Machine-learning estimates, not calculations

ML-r²SCAN+rVV10 run on NaCl(100)/ZnGeP2(100) interface finished: interfacial work of separation = 0.24 J m⁻²
ML-r²SCAN+rVV10 run on CuAlS2(110)/MgTe2O5(001) interface finished: interfacial work of separation = 0.86 J m⁻²
ML-r²SCAN+rVV10 run on TbMg(100)/Si(110) interface (remark: this method failed a lab check: work of separation) finished: interfacial work of separation = 3.05 J m⁻²
ML-r²SCAN+rVV10 run on NbAs2(20-1)/Hf(0001) interface finished: interfacial work of separation = 4.15 J m⁻²
ML-r²SCAN+rVV10 run on RuSe2(100)/InGaAs2(100) [zincblende (110)] interface finished: interfacial work of separation = 1.07 J m⁻²
ML-r²SCAN+rVV10 run on P6/mmm LaZn5(11-21) on Fd-3m MgCu2(100) finished: interfacial work of separation = 2.8 J m⁻²
ML-r²SCAN+rVV10 run on Al(001) on HfO2(111) (baddeleyite structure) (remark: this method failed a lab check: a work of adhesion's change between two substrates) finished: interfacial work of separation = 1 J m⁻²
ML-r²SCAN+rVV10 run on P-3m1 AgScSe2(10-14) on P4/nmm CaHBr(001) finished: interfacial work of separation = 0.35 J m⁻²
ML-r²SCAN+rVV10 run on WN(10-10)/Ba3TiS5(001) interface (remark: this method failed a lab check: work of separation) finished: interfacial work of separation = 1.18 J m⁻²
ML-r²SCAN+rVV10 run on Ti6Ge5(010)/Na(100) interface finished: interfacial work of separation = 1.11 J m⁻²
ML-r²SCAN+rVV10 run on Cu2CdGeS4(010)/CaPtO3(010) interface finished: interfacial work of separation = 0.87 J m⁻²
ML-r²SCAN+rVV10 run on Rh(100)/CsBr(100) interface (remark: this method failed a lab check: work of separation) finished: interfacial work of separation = 0.76 J m⁻²